ML-DFT-r2SCAN predicts that AgBeLuTeS2 (R-3m) has a c-axis hole mass mh,c of 2.51 m₀. ML-r2SCAN+U gives Mg30NiVO32 (P4/mmm) a c-axis hole mass mh,c of 19.1 m₀. ML-DFT-r2SCAN gives Na4Mn3F10 (C2/c) a c-axis hole mass mh,c of 10.4 m₀. ML-DFT-r2SCAN gives SnBa3O4 (Pmn21) a c-axis hole mass mh,c of 1.23 m₀. ML-r2SCAN+rVV10 predicts that Bi2InCs3 (Ibam) has a c-axis hole mass mh,c of 1.06 m₀. ML-r2SCAN+U predicts that NiSb3O6 (Cmmm) has a c-axis hole mass mh,c of 1.72 m₀. ML-DFT-r2SCAN gives TaCrYO6 (P-31c) a c-axis hole mass mh,c of 4.8 m₀. ML-DFT-r2SCAN gives BaSrSiO4 (P212121) a c-axis hole mass mh,c of 6.4 m₀. ML-r2SCAN+rVV10 gives Pa2SCl8 (C2/m) a c-axis hole mass mh,c of 1.92 m₀. ML-r2SCAN+U predicts that CuCoTlF6 (P-31c) has a c-axis hole mass mh,c of 2.67 m₀. ML-r2SCAN+rVV10 predicts that H27C28N5 (C2/m) has a c-axis hole mass mh,c of 4.1 m₀. ML-r2SCAN+U predicts that K2MgMn2O6 (Cc) has a c-axis hole mass mh,c of 8.0 m₀. ML-r2SCAN+rVV10 predicts that Tc3Y2CCl11 (P1) has a c-axis hole mass mh,c of 8.3 m₀. ML-DFT-r2SCAN predicts that Ca2Ga2O5 (P212121) has a c-axis hole mass mh,c of 4.0 m₀. ML-r2SCAN+rVV10 predicts that Rb3Y3Te3PbCl8 (I4/mmm) has a c-axis hole mass mh,c of 5.1 m₀. ML-r2SCAN+U gives NiYCaF7 (P63mc) a c-axis hole mass mh,c of 22.4 m₀.